Estimates, from a fitted model

Columns: ML-estimated elastic stiffness constant C33 [GPa]; ML-estimated enthalpy of formation [eV per atom]
CoC0.94Y0.06O3 156 -1.56
CsBrCl6 22.3 -0.69
Sr14CeAg6 33.2 -0.17
F2 11.0 -0.22
Hg0.96Bi0.04Cl 61 -0.69
CsSr3BeI9 26.0 -1.68
BaMn2 60 0.10
BaBrCl 50 -2.83
Cs2K6Na5 6.2 0.01
CsK3Nb6Mo2O23 106 -2.59
SrAl4Ga2 130 -0.29
MnCl3 38.2 -1.28
CsGd0.12Lu2.88F10 116 -4.18
TiGa2 204 -0.44
CuF3 (#167) 123 -1.60
Na5TlS4 (#137) 51 -1.00
BeNb2V 233 -0.05
Ho3LuNbN3O16 187 -2.23
CrAuF6 56 -1.89
PrLuPtS5 134 -1.60
Ba3Ta0.6Nb1.4ZnO9 265 -3.09
Fe0.098Co0.882Mg0.01Zn0.01CO3 156 -1.52
SnZn2 97 -0.01
HoCo2Ni2Sb 235 -0.46